Machine-learned estimates follow: all values approximate what the named method would give, and none is a calculation or measurement. Some random noise has been added.

Q: What is the surrogate HSE06 complex binding energy (positive means attraction) for neutral pair from neutral constituents for the (Si_P–Liᵢ) defect complex in zinc-blende gallium monophosphide? A: 1.9 eV.
Result for the Ag interstitial complexed with the Mn interstitial in gallium nitride, surrogate HSE06 level, binding energy (positive if they attract) (between neutral defects): about 1.2 eV.
For Cl_i–Nb_i in anatase (titanium(IV) oxide), the surrogate HSE06 binding energy (positive if they attract) (between neutral defects) is 3.39 eV.
Our surrogate HSE06 estimate of the binding energy for substitutional Ru on the W site paired with one Cu atom adsorbed on the sheet at nearest-neighbour distance in 1L WS2 (remark: all defects neutral) is 2.0 eV.
Turning to the Ni_Ge–Se_O center in quartz-type GeO2, the surrogate HSE06 pair binding energy (neutral pair from neutral constituents, energy released on pairing) amounts to 1.9 eV.
As for a defect pair of a F atom occupying an O lattice site and interstitial Au in anatase titania, the binding energy for neutral pair from neutral constituents (positive if bound) with surrogate HSE06 comes out at 2.0 eV.
Method: surrogate HSE06; property: binding energy (positive if they attract) (between neutral defects); structure: In on Al's site next to interstitial Pd in zinc-blende AlAs (F-43m); value: 0.5 eV.
The surrogate HSE06 complex binding energy (positive means attraction) for neutral pair from neutral constituents for Hf in an interstitial position next to the Ti self-interstitial in antiferrodistortive O₃SrTi is about 0.28 eV.
For a substitutional Li impurity at the Ti site complexed with N in an interstitial position (Li_Ti–Nᵢ) in anatase titanium dioxide, we find the surrogate HSE06 pair binding energy for neutral pair from neutral constituents (isolated defects minus complex) to be 2.03 eV.
The surrogate HSE06 binding energy (positive if they attract) (between neutral defects) for the O_i–P_O pair in cubic Sc2O3 (Ia-3) is 2.6 eV.
Estimated binding energy (positive if they attract) (between neutral defects) for a defect pair of Zn at the Ga position and the Pd interstitial in zinc-blende GaP (surrogate HSE06): about 1.9 eV.
Question: For the complex formed by H in an interstitial position and C substituting for B in c-BN, what is the complex binding energy (neutral pair from neutral constituents, > 0 is attractive) in surrogate HSE06? Answer: 2.0 eV.
Here the binding energy (positive if they attract) (between neutral defects) for Nb on B's site next to Y on B's site in h-BN (P63/mmc) is given by surrogate HSE06 as about 1.55 eV.
We report the surrogate HSE06 Eb (positive = bound) for neutral pair from neutral constituents for interstitial H next to interstitial Li in theta-Al2O3 (C2/m) as about 0.7 eV.
The table lists the surrogate HSE06 pairing energy (isolated neutral defects minus neutral pair, positive if bound) for the first-neighbour pair formed by O occupying one Se site and one O atom adsorbed on the sheet in 1L MoSe2 as 0.1 eV.
With the surrogate HSE06 functional, the binding energy (positive if they attract) (between neutral defects) for the V<sub>O</sub>-Cd<sub>Sn</sub> associate in α-tin(II) oxide (P4/nmm, No. 129) works out to 1.5 eV.
Note on an interstitial Zr atom neighboring an Ag substitutional on La (Zr$_{\mathrm{i}}$–Ag$_{\mathrm{La}}$) in rhombohedral LaAlO$_{3}$: E$_{bind}$ (neutral defects, > 0 is attractive) with surrogate HSE06 is 8.9 eV.
